Properties predicted by machine learning for materials that may not exist.

ML-r²SCAN predicts that amorphous Cr60Hf32Zr8 oxide (remark: a learned potential made the glass) has a static relative permittivity ε_r of 14.
ML-r2SCAN+rVV10 with HSE06 band edges predicts that Fm-3m Au(111) on P21/c La2SiO5(010) (remark: this method failed a lab check) has an n-type Schottky barrier height of 3.6 eV.
ML-r²SCAN predicts that Ac2LuNb3O12 in P21/c has an electron effective mass m* of 3 m₀.
ML-HSE06 + SOC predicts that the In0.5Ga0.5As0.9375Sb0.0625/In0.25Al0.3125Ga0.4375As heterojunction, pseudomorphic on GaAs(001) (remark: this method failed a lab check) has a band offset VBM(In0.5Ga0.5As0.9375Sb0.0625) − VBM(In0.25Al0.3125Ga0.4375As) of 0.4 eV.
ML-r²SCAN gives a-SiO2 with a Pt3Be overlayer (remark: a learned potential made the glass) a W_sep (unrelaxed) of 0.6 J/m².
ML-r²SCAN predicts that tetragonal ZrPd9Ge2 in P4/mmm, tetragonal has a Drude plasma frequency of 2.4 eV.
ML-HSE06 gives Y2Zn2S5 in P-4m2 a predicted electronic band gap of 1.7 eV.
ML-r2SCAN+rVV10 gives amorphous Lu57K23N12Zn8 oxide (remark: a learned potential made the glass) a Young's modulus of elasticity of 79 GPa.
ML-r²SCAN predicts that Na3Ba2Ir6B6 in I4/mmm has a predicted electronic band gap of 0.0 eV.
ML-r2SCAN+rVV10 predicts that cubic CaS(100) deposited on tetragonal Y2Ge2O7(100) (remark: this method failed a lab check) has an interfacial work of separation of 0.9 J/m².
an ML model of a dielectric-dependent hybrid + SOC gives the β-Ga2O3/β-Ga1.75Al0.25O3 heterojunction, pseudomorphic on β-Al1.5In0.5O3(010) (remark: this method failed a lab check) a band offset CBM(β-Al0.25Ga1.75O3) − CBM(β-Ga2O3) of 0.2 eV.
ML-r²SCAN gives the (4-2-23) surface of Ta6Mo in R-3 an E_vac − E_F of 4.7 eV.
ML-r2SCAN+rVV10 predicts that triclinic CsInSb3As in P1, triclinic has a shear modulus of 10 GPa.
ML-r2SCAN+rVV10 gives cubic RbF(100) deposited on monoclinic BiScO3(010) (remark: this method failed a lab check) an interfacial work of separation of 0.6 J/m².
ML-r²SCAN predicts that a neutral Cu vacancy (VCu) in monoclinic Li2CuB3Te6 in C2/m, monoclinic (copper chemical potential at its upper limit) has an E_f of 0.5 eV.
ML-r²SCAN predicts that amorphous Se50Ta46Ca4 oxynitride with 14% N (remark: a learned potential made the glass) has a static relative permittivity ε_r of 16.
ML-r²SCAN predicts that amorphous silicon aluminum scandium oxynitride (Al/(Si+Al+Sc) = 0.26, Sc/(Si+Al+Sc) = 0.24, N/(N+O) = 0.37) (remark: a learned potential made the glass) has an E_form of -2.4 eV atom⁻¹.
ML-r2SCAN with hybrid band edges predicts that the a-Si0.6Sr0.4O0.97N0.42/4H-SiC interface (remark: a learned potential made the glass; this method failed a lab check) has a conduction band discontinuity (Si0.6Sr0.4O0.97N0.42 relative to 4H-SiC) of 1.4 eV.
ML-r2SCAN with hybrid band edges gives amorphous Si0.7Hf0.3O2 on GaP (remark: a learned potential made the glass; this method failed a lab check) a conduction band discontinuity (Si0.7Hf0.3O2 relative to GaP) of 2.8 eV.
ML-r2SCAN+rVV10 gives BL Mn5Po2I6 (remark: this method failed a lab check) a work of adhesion of 0.24 J/m².
ML-r2SCAN with HSE06 band edges gives a substitutional Ti impurity at the Sr site (TiSr) in orthorhombic SrZn2O3 in Immm, orthorhombic (at the allowed chemical potentials that minimize its formation energy) (remark: further charges may be stable) an E_form (E_F at midgap) of 1.4 eV.
ML-r²SCAN predicts that tetragonal Hf4ScZn3IrPd3 in I-4m2, tetragonal has a Drude plasma frequency of 2.6 eV.
ML-r²SCAN gives the (111) surface of W12GaSn3 in Fm-3 an E_vac − E_F of 4.4 eV.
ML-r²SCAN predicts that a-Hf0.57Si0.43O2 (remark: a learned potential made the glass) has a static relative permittivity ε_r of 11.